Compound; Space group; Case; Functional; Result
K3Hf2NiAsO9; R3; -; ML-r²SCAN; mean lattice thermal conductivity with one isotope of each element at 300 K by the Boltzmann equation in r2SCAN 4 W/(m K)
Ca2MnSe3; R-3m; at 300 K; ML-r²SCAN; isotopically pure lattice thermal conductivity 2.8 W/(m K)
CaCdK₂P₂; No. 72; -; ML-r²SCAN; mean lattice thermal conductivity with one isotope of each element at 300 K by the Boltzmann equation in r2SCAN 1.7 W/(m K)
BaHfSSe₂; No. 123; for T = 300 K; ML-r2SCAN+rVV10; isotopically pure lattice thermal conductivity 2.6 W/(m K)
PdSi3P4; I213; at 300 K; ML-r²SCAN; isotopically pure lattice thermal conductivity 11 W/(m K)
LaFeO₃ (lanthanum ferrite); No. 167; for T = 300 K; ML-r2SCAN+U; isotopically pure lattice thermal conductivity 3.2 W/(m K)
ScOF (scandium oxyfluoride); No. 62; temperature: 300; ML-r²SCAN; mean lattice thermal conductivity with one isotope of each element at 300 K by the Boltzmann equation in r2SCAN 6 W/(m K)
Cr₄Ga₂O₉; No. 165; for T = 300 K; ML-r²SCAN; isotopically pure lattice thermal conductivity 20 W/(m K)